Compound, Symmetry, Functional, Result
K3TlTe2O8, P-3m1, ML-r2SCAN, hole mass 2.61 m_e
C10H5IO3, P-1, ML-r²SCAN+rVV10, hole mass 4.8 m_e
C15H19NO4S, "P21, monoclinic", ML-r²SCAN+rVV10, hole mass 12.0 m_e
Ba6H9C10I2N9, "P-1, triclinic", ML-r²SCAN+rVV10, hole mass 4.9 m_e
PaMg3O6, "P1, triclinic", ML-r²SCAN+U, hole mass 5.2 m_e
NaPbYBr6, P-31c, ML-r²SCAN+rVV10, hole mass 1.34 m_e
Pb2Rb2O3, "I213, cubic", ML-r2SCAN, hole mass 0.42 m_e
C30Cl30La2Pb2O16, P-1, ML-r²SCAN+rVV10, hole mass 10.9 m_e
Zn2NaKI6F6, "C2/m, monoclinic", ML-r2SCAN, hole mass 1.44 m_e
Ni5Zn5H9NO4, "P-1, triclinic", ML-r²SCAN+rVV10, hole mass 2.28 m_e
ZnYCsSe3, "Cmcm, orthorhombic", ML-r²SCAN+rVV10, hole mass 0.70 m_e
natrotantite (Ta4Na2O11), -, ML-r2SCAN, hole mass 3.16 m_e
P2O5, C2/c, ML-r2SCAN, hole mass 3.03 m_e
SnRbBrF2, "Cm, monoclinic", ML-r²SCAN+rVV10, hole mass 1.75 m_e
Sn2CrSbSe5, "Cmc21, orthorhombic", ML-r²SCAN+rVV10, hole mass 0.69 m_e
InZnPSe, "P321, trigonal", ML-r2SCAN, hole mass 0.56 m_e
Sm3BO3Te3, "P41212, tetragonal", ML-r2SCAN, hole mass 0.63 m_e
CdBaSiTe4, "I222, orthorhombic", ML-r²SCAN+rVV10, hole mass 0.63 m_e
SrZnIr3F16, P21/c, ML-r2SCAN, hole mass 20.7 m_e
Sr3GeBr2, "Immm, orthorhombic", ML-r²SCAN+rVV10, hole mass 0.45 m_e
HfNaRbS3, "Cmcm, orthorhombic", ML-r2SCAN, hole mass 0.94 m_e
Ag2GeSe2S, "Cmc21, orthorhombic", ML-r²SCAN+rVV10, hole mass 1.11 m_e
Bi2Te2BrI, "P3m1, trigonal", ML-r²SCAN+rVV10, hole mass 0.92 m_e
Ga2Cd6Se9O6, "Cmc21, orthorhombic", ML-r2SCAN, hole mass 1.59 m_e
Sr3TiO5, P4/ncc, ML-r2SCAN, hole mass 2.96 m_e
Sr3PdAs2, Pnma, ML-r2SCAN, hole mass 0.50 m_e
C4H13Cl2N5O2, "C2/c, monoclinic", ML-r²SCAN+rVV10, hole mass 8.5 m_e
CdK2Si4O10, "P212121, orthorhombic", ML-r2SCAN, hole mass 16.2 m_e
CrGdSO6, "P-31c, trigonal", ML-r²SCAN+U, hole mass 6.6 m_e
Rb2TcI4F2, C2/m, ML-r²SCAN+rVV10, hole mass 1.14 m_e
Bi2GaInSeS4, "Pm, monoclinic", ML-r²SCAN+rVV10, hole mass 0.83 m_e
HfOSe2, P21/c, "ML-HSE06 with spin-orbit coupling where it matters, averaged at 300 K, over all directions", HSE06 mean hole effective mass m_h* 0.58 m_e